Machine-learning estimates, not calculations

estimated HSE06 run on monoclinic HfO₂ in P2₁/c, Kᵢ–Va_O finished: binding energy of the complex ((Va_O–Kᵢ)••• formed from Va_O•• + Kᵢ•, positive means attraction) = 0 eV
ML-HSE06 run on 2H-Se₂W, P_Se–C_Se finished: binding energy of the complex (neutral defects, positive means attraction) = 0.57 eV
surrogate HSE06 run on C in Fd-3m, P on C's site next to interstitial Mn finished: binding energy of the complex ((P_C–Mnᵢ)× formed from P_C× + Mnᵢ×, positive means attraction) = 2.43 eV
estimated HSE06 run on baddeleyite (O₂Zr), Feᵢ–Cuᵢ finished: binding energy of the complex (Fermi level at the host's own trapped hole's level, positive means attraction) = -1.16 eV
surrogate HSE06 run on ordered Hf₀.₅Zr₀.₅O₂ in Pc, Sr_Hf–Fe_Zr, ordered alloy finished: binding energy of the complex ((Fe_Zr–Sr_Hf)× formed from Fe_Zr× + Sr_Hf×, positive means attraction) = 0.84 eV
ML-estimated HSE06 run on alpha-Al2O3 in R-3c, Ca on Al's site next to Sc on Al's site finished: binding energy of the complex (neutral defects, positive means attraction) = 0.27 eV
ML-HSE06 run on bixbyite In₂O₃ in Ia-3, Sc_In–Na_In finished: binding energy of the complex (Fermi level at the host's own trapped hole's level, positive means attraction) = 0.41 eV
ML-HSE06 run on AsGa, Nᵢ–B_Ga finished: binding energy of the complex ((B_Ga–Nᵢ)′ formed from B_Ga× + Nᵢ′, positive means attraction) = 0.72 eV
ML-predicted HSE06 run on GaN, Gaᵢ–F_N finished: binding energy of the complex (E_F at the CBM, positive means attraction) = 2.03 eV
surrogate HSE06 run on 2H-MoS₂ in P6₃/mmc, Sr_Mo–K_Mo finished: binding energy of the complex ((K_Mo–Sr_Mo)× formed from K_Mo× + Sr_Mo×, positive means attraction) = 2.1 eV
ML-HSE06 run on 4H-SiC in P63mc, Cl on Si's site next to Pt on Si's site finished: binding energy of the complex ((Cl_Si–Pt_Si)′′′ formed from Cl_Si′ + Pt_Si′′, positive means attraction) = 0.68 eV
surrogate HSE06 run on AlN, Niᵢ–Ti_Al finished: binding energy of the complex ((Ti_Al–Niᵢ)′ formed from Ti_Al′ + Niᵢ×, positive means attraction) = 0.68 eV
ML-HSE06 run on InGaZnO4 in P2/m, Si on O's site next to Sn on In's site, an ordered alloy finished: binding energy of the complex (E_F at the CBM, positive means attraction) = 1.12 eV
ML-estimated HSE06 run on Si, vanadium at an interstitial site adjacent to chlorine at an interstitial site finished: binding energy of the complex ((Clᵢ–vanadiumᵢ)× formed from Clᵢ× + vanadiumᵢ×, positive means attraction) = 1.41 eV
estimated HSE06 run on zinc-blende InP in F-43m, Ga on P's site next to Ga on P's site finished: binding energy of the complex (E_F at the CBM, positive means attraction) = -0.23 eV
estimated HSE06 run on MgO, Hᵢ–Cᵢ finished: binding energy of the complex ((Cᵢ–Hᵢ)′′′ formed from Cᵢ′′ + Hᵢ′, positive means attraction) = 0.07 eV